Approximate values: calculated results with some random noise added.

[approximate r²SCAN+rVV10 with HSE06 band edges] The Schottky barrier to the conduction band for orthorhombic LaYO3(110) with an α2-Ti3Al(0001) overlayer (remark: this method failed a lab check: a barrier's change between two metals on one substrate) is about 1.9 eV.
Q: What is the approximate r²SCAN with HSE06 band edges Schottky barrier to the conduction band for the MgLa/6H-SiC(000-1) interface (remark: this method failed its lab check)? A: 1.58 eV.
If approximate r²SCAN+rVV10 with HSE06 band edges is used for orthorhombic Sb2Se3(100) with a C15 MgCu2(110) overlayer (remark: this method failed a lab check: a barrier's change between two metals on one substrate), the resulting Schottky barrier to the conduction band is about 0.7 eV.
The approximate r²SCAN+rVV10 with HSE06 band edges value of the Schottky barrier to the conduction band for cubic Li2S(111) with a trigonal ZrTe2(0001) overlayer (remark: this method failed a lab check: a barrier's change between two metals on one substrate) is about 3.69 eV.
The value we adopt for the approximate r²SCAN+rVV10 with HSE06 band edges Schottky barrier to the conduction band of ferroelectric orthorhombic ZrO2(110) with a monoclinic Ta6S(100) overlayer (remark: this method failed a lab check: a barrier's change between two metals on one substrate) is 1.16 eV.
In approximate r²SCAN+rVV10 with HSE06 band edges, the Schottky barrier to the conduction band associated with I-43d Y2C3(110) on P21/c SrBiO3(010) (remark: this method failed a lab check: a barrier's change between two metals on one substrate) is about -0.98 eV.
For reference, the approximate r²SCAN with HSE06 band edges Schottky barrier to the conduction band for the PdSi/Si(110) interface, with B segregation (remark: this method failed its lab check) is about 1.1 eV.
